the Ce1 Hf2 N5 Sr1 Ti1 (011̄2) surface [R3̄] was studied in ML-RPBE, where its energy of oxygen adsorption with the revised Perdew–Burke–Ernzerhof (RPBE) functional equals -1.6 eV. the Co1 O4 Ta1 (001) surface [C2/m] was studied in an ML model of the study of adsorption in HSE06 (starting from r2SCAN's structures), where its adsorption energy E_ads of H₂O calculated with the HSE06 hybrid functional equals -1.1 eV. the B1 Fe1 La1 (001) surface [P4/nmm] was studied in ML-RPBE, where its CH₃ adsorption energy using the revised PBE functional of Hammer, Hansen and Nørskov equals 0.5 eV. the ordered Hg₀.₂₅Zn₀.₇₅Te (100) surface [P4̄3m] was studied in ML-RPBE, where its energy of hydrogen adsorption with the revised Perdew–Burke–Ernzerhof (RPBE) functional equals 1.4 eV. Within an ML model of the study of adsorption in HSE06 (starting from r2SCAN's structures), the Au3 Ba2 Ca7 Na2 P1 (110) surface [C2/m] is found to have a H adsorption energy (HSE06) of -0.6 eV. Within an ML model of the study of adsorption in HSE06+D4 (starting from r2SCAN+rVV10's structures), the F14 Mg1 Si1 Xe4 (100) surface [I4] is found to have a S* adsorption energy ΔE_ads (hybrid DFT, HSE06+D4) of 0.8 eV. the Li1 P1 Ru1 (111) surface [F4̄3m] was studied in ML-RPBE, where its energy of sulfur adsorption with the revised Perdew–Burke–Ernzerhof (RPBE) functional equals -1.2 eV. the Cd1 Ni4 (121) surface [I4/m] was studied in ML-RPBE, where its OH adsorption energy using the revised PBE functional of Hammer, Hansen and Nørskov equals 0.0 eV. the Ge6 Nd2 Tc3 (111̄) surface [C2/c] was studied in ML-RPBE, where its energy of oxygen adsorption with the revised Perdew–Burke–Ernzerhof (RPBE) functional equals -0.6 eV. the K3 Np1 Rh3 S8 (100) surface [P2₁/c] was studied in an ML model of the study of adsorption in HSE06+D4 (starting from r2SCAN's structures), where its O* adsorption energy ΔE_ads (hybrid DFT, HSE06+D4) equals 1.6 eV. the O6 Pd1 V2 (011̄) surface [P1̄] was studied in ML-RPBE, where its energy of nitrogen adsorption with the revised Perdew–Burke–Ernzerhof (RPBE) functional equals 2.1 eV. Within an ML model of the study of adsorption in HSE06+D4 (starting from r2SCAN's structures), the As1 Ga2 Se1 (001) surface [P4/mmm] is found to have a HSE06-D4 adsorption energy of OH of 0.0 eV. the Al9 Fe4 Ru8 (310) surface [I4̄c2] was studied in an ML model of the study of adsorption in HSE06 (starting from r2SCAN's structures), where its F adsorption energy (HSE06) equals -1.2 eV. the ordered WTeSe₀.₅S₀.₅ (100) surface [P1̄] was studied in an ML model of the study of adsorption in HSE06 (starting from r2SCAN's structures), where its S adsorption energy (HSE06) equals 0.5 eV. Within ML-RPBE, the T2-phase Nb₅GeB₂ (001) surface is found to have an energy of carbon adsorption with the revised Perdew–Burke–Ernzerhof (RPBE) functional of 0.2 eV. the C2 N6 Sc3 Y6 (0001) surface [P3̄1m] was studied in ML-RPBE, where its energy of nitrogen adsorption with the revised Perdew–Burke–Ernzerhof (RPBE) functional equals -0.9 eV. Within ML-RPBE, the B2 Rh5 Sc2 Ti1 (201) surface [P4/mbm] is found to have an energy of hydrogen adsorption with the revised Perdew–Burke–Ernzerhof (RPBE) functional of -0.7 eV. Within ML-RPBE, the Mn2 Pd5 Sb1 (011) surface [Pbam] is found to have an energy of hydrogen adsorption with the revised Perdew–Burke–Ernzerhof (RPBE) functional of -0.3 eV. Within an ML model of the study of adsorption in HSE06 (starting from r2SCAN+rVV10's structures), the (20-21) surface of NaMn3Se6 [P-3m1] is found to have a S adsorption energy (HSE06) of 0.3 eV. the Hf2 O6 Zr1 (100) surface [C2/c] was studied in ML-RPBE, where its energy of nitrogen adsorption with the revised Perdew–Burke–Ernzerhof (RPBE) functional equals 2.6 eV. Within ML-RPBE, the Ce2 Hf1 Na3 S6 (010) surface [C2/m] is found to have an OH adsorption energy using the revised PBE functional of Hammer, Hansen and Nørskov of -1.4 eV. Within ML-r²SCAN, the As1 In1 Ir1 (110) surface [F4̄3m] is found to have an E_ads(H) from r2SCAN of -0.5 eV. Within ML-r²SCAN, the Co1 Mn1 Pt1 Zn1 (311) surface [F4̄3m] is found to have an E_ads(H) from r2SCAN of -0.6 eV. Within ML-RPBE, the N4 Nb1 Pr3 (100) surface [C2/m] is found to have an energy of hydrogen adsorption with the revised Perdew–Burke–Ernzerhof (RPBE) functional of -0.5 eV. A (001) slab of In(NO₃)₃ (indium(III) nitrate) [Cc] was studied in ML-RPBE, where its energy of nitrogen adsorption with the revised Perdew–Burke–Ernzerhof (RPBE) functional equals 3.0 eV. A (210) slab of SrTiO₃ (strontium titanium oxide) [Pmn2₁] was studied in ML-RPBE, where its OH adsorption energy using the revised PBE functional of Hammer, Hansen and Nørskov equals 1.0 eV. The (111) surface of La12Y6Mg9Ga5Tc8 [P4/mmm] was studied in ML-RPBE, where its CO adsorption energy using the revised PBE functional of Hammer, Hansen and Nørskov equals -2.2 eV. the Al5 Hf1 Mg2 (001) surface [I4/mmm] was studied in an ML model of the study of adsorption in HSE06+D4 (starting from r2SCAN's structures), where its H* adsorption energy ΔE_ads (hybrid DFT, HSE06+D4) equals -0.3 eV. the Cu6 I1 O8 Tl1 (111) surface [Fm3̄m] was studied in ML-RPBE, where its energy of hydrogen adsorption with the revised Perdew–Burke–Ernzerhof (RPBE) functional equals -1.3 eV. Within ML-RPBE, the Ag3 Ni1 (101) surface [P4/nmm] is found to have an energy of nitrogen adsorption with the revised Perdew–Burke–Ernzerhof (RPBE) functional of 1.0 eV. Within an ML model of the study of adsorption in HSE06 (starting from r2SCAN's structures), the (100) surface of Sm2C2Te [C2/c] is found to have a H adsorption energy (HSE06) of -0.1 eV. the Cu1 Mo2 Nd1 Ni2 O12 Sr2 (001) surface [P2₁] was studied in ML-RPBE, where its energy of carbon adsorption with the revised Perdew–Burke–Ernzerhof (RPBE) functional equals 4.0 eV.